Estimates, from a fitted model

For each compound: ML-estimated band gap [electronvolts]; ML-estimated energy of formation [eV/atom]; ML-estimated thermal conductivity k [W/(m K)]
Na2TiTeS6 (space group Pnn2): 1.7 -0.92 0.94
ZnAg2GeS4: 2.5 -0.49 0.74
Pb0.71Sn0.29Se: 0.08 -0.48 1.35
Tl0.97Cs0.03Cl: 3.4 -1.09 0.50
Ba1.92Sr0.08V2Se3O15: 2.8 -1.89 1.63
MoCr0.1W0.9Se4: 1.5 -0.70 17.9
Gd0.2Bi0.8ScO3: 3.2 -2.80 1.48
Ni3O6W: 2.8 -1.65 5.2
Li0.75Na0.25Br: 7.1 -1.83 1.23
Ce0.2La7.8Nb7S22: 0.73 -1.87 1.39
BiOBr0.98I0.02: 2.6 -1.18 0.98
rubidium phosphide: 0.9 -0.34 0.76
B0.33Al0.67Sb: 1.2 -0.05 17.6
Cu0.04Ag0.96Br (space group F-43m): 2.6 -0.51 0.52
KNdSiSe4: 2.7 -1.44 0.94
Bi2SeBr2O11: 3.8 -0.57 1.02
Y0.7Tb0.3P5: 0.78 -0.65 2.99
Se0.8Zr0.2H2: 2.7 -0.22 2.15
Cs2NiCl4: 3.1 -1.76 0.72
Cu3SnPbS6: 0.8 -0.39 1.20
Ca6Nd2SnSeO14: 4.2 -2.96 1.60
RbInTe2O6: 3.9 -1.51 1.28
B5ZnGdO10: 6.7 -2.84 5.8
Zn0.01In0.99Te0.01As0.99: 0.50 -0.28 13.4
O0.25Cl0.75: 3.2 -0.15 1.49
CsLi3S2: 4.2 -1.48 2.10
AgBi2Se3Br0.6Cl0.4: 0.9 -0.41 0.325
RbGaMoO4: 2.4 -2.15 2.78
Bi0.96In0.04Na3: 0.24 -0.45 1.29
AlP0.89Sb0.11: 2.0 -0.72 18.8
Na2ZnSn2Se0.1S5.9: 2.9 -0.84 1.25
SbP: 0.8 -0.04 9.2